Estimated by a model fitted to DFT

Within estimated r²SCAN+rVV10, InPS4(100) deposited on BeO(10-10) is found to have a W_sep of 0.3 J m⁻².
Within estimated r²SCAN+rVV10, CrO2(101) deposited on TaRu(101) is found to have a W_sep of 4 J m⁻².
Within estimated r²SCAN+rVV10, LaSb(100) deposited on RuAl(100) is found to have a W_sep of 3.3 J m⁻².
CuAu(101) on CoO-ended PtCoO2(01−11) (delafossite structure) was studied in estimated r²SCAN+rVV10 (remark: this method has passed no lab check, and failed one on pairs that react), where its W_sep equals 2 J m⁻².
TmIn3(110) deposited on CaAg(001) was studied in estimated r²SCAN+rVV10, where its W_sep equals 1.6 J m⁻².
CdCl2(0001) deposited on Ca3GeO(110) was studied in estimated r²SCAN+rVV10, where its W_sep equals 1 J m⁻².
Within estimated r²SCAN+rVV10, Pnma NiGe(101) on P42/mmc PtS(112) (remark: this method failed a lab check: work of separation) is found to have a W_sep of 2.2 J m⁻².
SrSn(010) deposited on RuO2(110) was studied in estimated r²SCAN+rVV10, where its W_sep equals 2 J m⁻².
P63/mmc AuSn(10-10) on R-3c GaF3(11-20) was studied in estimated r²SCAN+rVV10 (remark: this method failed a lab check: work of separation), where its W_sep equals 0.5 J m⁻².
Within estimated r²SCAN+rVV10, NiB(111) deposited on RuB2(001) is found to have a W_sep of 3.2 J m⁻².
the Ba(110)–polar orthorhombic hafnia-structured ZrO2(110) interface was studied in estimated r²SCAN+rVV10 (remark: this method failed a lab check: a work of adhesion's change between two substrates), where its W_sep equals 1.2 J m⁻².
Fmmm Cs2P3(111) on F-43m AlSb(110) was studied in estimated r²SCAN+rVV10, where its W_sep equals 0.3 J m⁻².
LaCu2(0001) deposited on Ir3Si4(100) was studied in estimated r²SCAN+rVV10, where its W_sep equals 3.2 J m⁻².
Within estimated r²SCAN+rVV10, Mg(0001) deposited on Y5Ge3(10-10) is found to have a W_sep of 1.7 J m⁻².
Fd-3m Pd13Te3(100) on Pa-3 MgSe2(100) was studied in estimated r²SCAN+rVV10 (remark: this method failed a lab check: work of separation), where its W_sep equals 1.5 J m⁻².
Within estimated r²SCAN+rVV10, Pbcn Mo2C(111) on Cmcm CaAg(111) is found to have a W_sep of 2.3 J m⁻².
Within estimated r²SCAN+rVV10, Pm-3m BaNbO3(111) on P63/mmc Pt2Si3(0001) is found to have a W_sep of 2.6 J m⁻².
Within estimated r²SCAN+rVV10, body-centered cubic W(110) deposited on PbTe(100) (remark: this method failed a lab check: work of separation) is found to have a W_sep of 2.1 J m⁻².
Within estimated r²SCAN+rVV10, Pm-3m HoTl(110) on C2/m Y2Si2O7(110) (remark: this method failed a lab check: work of separation) is found to have a W_sep of 1.3 J m⁻².
Within estimated r²SCAN+rVV10, Im-3m K(100) on P63/mmc TaS2(0001) is found to have a W_sep of 1.6 J m⁻².
Within estimated r²SCAN+rVV10, CuAu3(110) deposited on Si(100) (remark: this method failed a lab check: work of separation) is found to have a W_sep of 2.9 J m⁻².
HoMg(100) deposited on Hf5Ge3(10-10) was studied in estimated r²SCAN+rVV10, where its W_sep equals 2.8 J m⁻².
V6C5(0001) deposited on Rb2Te(111) was studied in estimated r²SCAN+rVV10 (remark: this method failed a lab check: work of separation), where its W_sep equals 0.4 J m⁻².
Within estimated r²SCAN+rVV10, cubic SrZrO3(110) deposited on AlInAs2(112) [zincblende (110)] is found to have a W_sep of 1.5 J m⁻².
VB(010) deposited on MgPd(110) was studied in estimated r²SCAN+rVV10, where its W_sep equals 3 J m⁻².
Within estimated r²SCAN+rVV10, WSi2(001) deposited on MgGeAs2(110) (remark: this method failed a lab check: work of separation) is found to have a W_sep of 1.5 J m⁻².
Li(100) deposited on rhombohedral Al2O3(01-12) was studied in estimated r²SCAN+rVV10 (remark: this method failed a lab check: work of separation), where its W_sep equals 1.3 J m⁻².
Cmcm TaB(010) on R3m NiS(10-11) was studied in estimated r²SCAN+rVV10, where its W_sep equals 4 J m⁻².
Li2ZrF6(10-10) deposited on SrSi6N8(100) was studied in estimated r²SCAN+rVV10, where its W_sep equals 1.7 J m⁻².
HoTe(100) deposited on TbMg(100) was studied in estimated r²SCAN+rVV10, where its W_sep equals 1.6 J m⁻².
Within estimated r²SCAN+rVV10, CaF2(111) deposited on Ag2SiS3(10-1) is found to have a W_sep of 0.2 J m⁻².
triclinic HfZrO4(101) [baddeleyite (-101)] deposited on Ba3P14(010) was studied in estimated r²SCAN+rVV10, where its W_sep equals 0.8 J m⁻².